rhombohedral BaMn(PO4)2 (R-3, No. 148) (for T = 300 K) was studied in ML-r2SCAN+U, where its lattice thermal conductivity κl in the absence of isotopic disorder equals 5.3 W/(m·K).
CuAuGa2S4 (I-4) (at 300 K) was studied in ML-r2SCAN+rVV10, where its lattice thermal conductivity κl in the absence of isotopic disorder equals 0.92 W/(m·K).
KGePSe (C2) (at 300 K) was studied in ML-r2SCAN meta-GGA, where its lattice thermal conductivity κl in the absence of isotopic disorder equals 0.88 W/(m·K).
Within ML-r2SCAN meta-GGA, monoclinic Cs4Mg3ZnIn2Al2Te12 (C2/c, No. 15) is found to have an average lattice thermal conductivity κL at 300 K without isotope scattering (Boltzmann transport equation, r2SCAN) of 0.321 W/(m·K).
Within ML-r2SCAN meta-GGA, La3ScO6 (Cmc21) (at 300 K) is found to have a lattice thermal conductivity κl in the absence of isotopic disorder of 2.92 W/(m·K).
Within ML-r2SCAN+rVV10, orthorhombic RbInCdSe3 (Cmcm, No. 63) (for T = 300 K) is found to have a lattice thermal conductivity κl in the absence of isotopic disorder of 0.80 W/(m·K).
Within ML-r2SCAN meta-GGA, triclinic Zr2In6Ga9N5O19 (P1, No. 1) (for T = 300 K) is found to have a lattice thermal conductivity κl in the absence of isotopic disorder of 11.7 W/(m·K).
orthorhombic LiBa3Ti5Ta3O21 (Cmc2_1, No. 36) (for T = 300 K) was studied in ML-r2SCAN meta-GGA, where its lattice thermal conductivity κl in the absence of isotopic disorder equals 2.03 W/(m·K).
Within ML-r2SCAN+rVV10, rhombohedral CaSnS2 (R-3m, No. 166) (for T = 300 K) is found to have a lattice thermal conductivity κl in the absence of isotopic disorder of 1.86 W/(m·K).
CdTe (P63mc) (temperature: 300) was studied in ML-r2SCAN+rVV10, where its average lattice thermal conductivity κL at 300 K without isotope scattering (Boltzmann transport equation, r2SCAN) equals 4.1 W/(m·K).
trigonal Ba12Be4Nb3Ga3Ge6O40 (P-3m1, No. 164) (for T = 300 K) was studied in ML-r2SCAN meta-GGA, where its lattice thermal conductivity κl in the absence of isotopic disorder equals 3.20 W/(m·K).
Within ML-r2SCAN+rVV10, Cd6Si3Te8S4 (Cmmm) (temperature: 300) is found to have an average lattice thermal conductivity κL at 300 K without isotope scattering (Boltzmann transport equation, r2SCAN) of 1.07 W/(m·K).
Within ML-r2SCAN meta-GGA, tetragonal KCsAcNbO5 (P4/nmm, No. 129) (for T = 300 K) is found to have a lattice thermal conductivity κl in the absence of isotopic disorder of 1.73 W/(m·K).
Within ML-r2SCAN meta-GGA, monoclinic Nd2GaAlO6 (P2_1/c, No. 14) (temperature: 300) is found to have an average lattice thermal conductivity κL at 300 K without isotope scattering (Boltzmann transport equation, r2SCAN) of 6.6 W/(m·K).
monoclinic CrMnO4 (C2/m, No. 12) (for T = 300 K) was studied in ML-r2SCAN+U, where its lattice thermal conductivity κl in the absence of isotopic disorder equals 5.8 W/(m·K).
rhombohedral PtSeS7O7 (R-3m, No. 166) was studied in ML-r2SCAN+rVV10, where its average lattice thermal conductivity κL at 300 K without isotope scattering (Boltzmann transport equation, r2SCAN) equals 1.37 W/(m·K).
Within ML-r2SCAN+rVV10, tetragonal MgZnTe2 (I-42d, No. 122) is found to have an average lattice thermal conductivity κL at 300 K without isotope scattering (Boltzmann transport equation, r2SCAN) of 11.7 W/(m·K).
tetragonal Lu2TiO5 (I-4, No. 82) (for T = 300 K) was studied in ML-r2SCAN+U, where its lattice thermal conductivity κl in the absence of isotopic disorder equals 6.2 W/(m·K).
tetragonal Ba2HfReN5 (I4/mmm, No. 139) (temperature: 300) was studied in ML-r2SCAN meta-GGA, where its average lattice thermal conductivity κL at 300 K without isotope scattering (Boltzmann transport equation, r2SCAN) equals 4.5 W/(m·K).
Within ML-r2SCAN meta-GGA, tetragonal RaZnPF (P4/nmm, No. 129) (for T = 300 K) is found to have a lattice thermal conductivity κl in the absence of isotopic disorder of 4.2 W/(m·K).
Within ML-r2SCAN+rVV10, tetragonal AgAl5Se8 (P-42m, No. 111) is found to have an average lattice thermal conductivity κL at 300 K without isotope scattering (Boltzmann transport equation, r2SCAN) of 2.78 W/(m·K).
orthorhombic TeSn2S5 (Pccn, No. 56) (for T = 300 K) was studied in ML-r2SCAN+rVV10, where its lattice thermal conductivity κl in the absence of isotopic disorder equals 1.25 W/(m·K).
Within ML-r2SCAN meta-GGA, Y3BiSe6 (R-3) (at 300 K) is found to have a lattice thermal conductivity κl in the absence of isotopic disorder of 2.05 W/(m·K).
Within ML-r2SCAN meta-GGA, In4SbP3 (P-4m2) (at 300 K) is found to have a lattice thermal conductivity κl in the absence of isotopic disorder of 17.3 W/(m·K).
ferroelectric KH2PO4 (temperature: 300) was studied in ML-r2SCAN meta-GGA, where its average lattice thermal conductivity κL at 300 K without isotope scattering (Boltzmann transport equation, r2SCAN) equals 1.41 W/(m·K).
Within ML-r2SCAN meta-GGA, rhombohedral Cs2Pb(OH)6 (R-3, No. 148) (for T = 300 K) is found to have a lattice thermal conductivity κl in the absence of isotopic disorder of 1.43 W/(m·K).
orthorhombic TlCuThSe3 (Cmcm, No. 63) (temperature: 300) was studied in ML-r2SCAN+rVV10, where its average lattice thermal conductivity κL at 300 K without isotope scattering (Boltzmann transport equation, r2SCAN) equals 0.92 W/(m·K).
Within ML-r2SCAN meta-GGA, orthorhombic SrF2 (Amm2, No. 38) (for T = 300 K) is found to have a lattice thermal conductivity κl in the absence of isotopic disorder of 4.3 W/(m·K).
Within ML-r2SCAN+rVV10, tetragonal Li2HgSiTe4 (I-4, No. 82) is found to have an average lattice thermal conductivity κL at 300 K without isotope scattering (Boltzmann transport equation, r2SCAN) of 1.16 W/(m·K).
Within ML-r2SCAN meta-GGA, tetragonal Ca26Pb(O2)27 (I4/mmm, No. 139) (for T = 300 K) is found to have a lattice thermal conductivity κl in the absence of isotopic disorder of 4.3 W/(m·K).
monoclinic Cd2UO5 (C2/c, No. 15) was studied in ML-r2SCAN meta-GGA, where its average lattice thermal conductivity κL at 300 K without isotope scattering (Boltzmann transport equation, r2SCAN) equals 1.49 W/(m·K).
Within ML-r2SCAN meta-GGA, GaInSnTe4 (I-4) (temperature: 300) is found to have an average lattice thermal conductivity κL at 300 K without isotope scattering (Boltzmann transport equation, r2SCAN) of 1.11 W/(m·K).